A machine-learned model estimated all of the following values to approximate the stated functional; they are not calculations or measurements. Some random noise has been added.

With exchange and correlation described by ML-predicted r2SCAN, the relaxed work of separation (impurity left on the energetically preferred surface) for Ni(111) on N-ended Ta2N(11-21) (ε-Fe2N structure) with H at 10.8 atoms per nm² trapped beneath the film (remark: not checked against measurements) is about 1.7 J/m2.
Applied to an interface holding 0.39 ML of F between Al(111) and TaN(11-20) (ε-TaN structure) (remark: this method has passed no lab check, and failed one on pairs that react), ML-predicted r2SCAN+rVV10 gives the relaxed work of separation (impurity left on the energetically preferred surface) as 1.6 J/m2.
For a system consisting of C54-type TiSi2(001) covered first with a sheet density of 7.7e14 P atoms per cm² and then with CoAl(110) (remark: this method has passed no lab check, and failed one on pairs that react), the ML-predicted r2SCAN+rVV10 relaxed film-substrate work of separation is 2.24 J/m2.
Method: ML-predicted r2SCAN; property: separation energy per unit area (after relaxation, impurity kept on the side that minimizes the energy); structure: the Pd(001)/PbF2(111) (fluorite structure) boundary decorated with 4.4 atoms/nm² of H (remark: not checked against measurements); value: 0.4 J/m².
ML-predicted r2SCAN+rVV10 work of separation (relaxed, with the impurity staying on whichever surface gives the lower energy) for Ta(110) deposited over 0.40 ML of S on Ti5Si3(10-10) (Mn5Si3 structure) (remark: this method has passed no lab check, and failed one on pairs that react): 2.4 J/m2.
With exchange and correlation described by ML-predicted r2SCAN, the work of separation (relaxed, with the impurity staying on whichever surface gives the lower energy) for rutile-type IrO2(110) coated with Pd(001), with 3.0 atoms of O per square nanometre at the boundary (remark: not checked against measurements) is about 2.00 J/m2.
Checked the ML-predicted r2SCAN+rVV10 work of separation after relaxation for Au(111) in contact with rock salt-type BaO(001) across an interface containing 3.8 Cl atoms per square nanometre (remark: this method failed a lab check: a work of adhesion's change between two substrates) and got about 0.7 J/m².
The ML-predicted r2SCAN+rVV10 number for the relaxed work of separation (cost per unit area of detaching the film, with the impurity on the more favourable face) of the In(101)/HfO2(100) (polar orthorhombic hafnia structure) interface with 7.9 atoms of B per square nanometre (remark: this method failed a lab check: a work of adhesion's change between two substrates) is 0.4 J/m2.
